These calculated values have been blurred a little, so none is exact

{"compound": "zinc-blende AlAs", "space_group": "F-43m", "system": "Be on Al's site next to Be on Al's site", "method": "approximate HSE06", "trap depth Ec − Et (0/−) [eV]": 1.9}